Estimates, from a fitted model

For each compound: ML-estimated Poisson's ratio; ML-estimated bulk modulus [GPa]
LaBiV2S8 (I41/amd), 0.30 46
MoCsCr, 0.29 24
Ga₂Ta, 0.26 130
ordered Ge₀.₂₅Si₀.₇₅Te, 0.26 30
Nb₂S₅, 0.23 46
HoGd₂TaO₇, 0.27 150
Ti₆V₄In₇N₃, 0.26 140
Cu2Ga0.23Ge0.77Se3, 0.29 55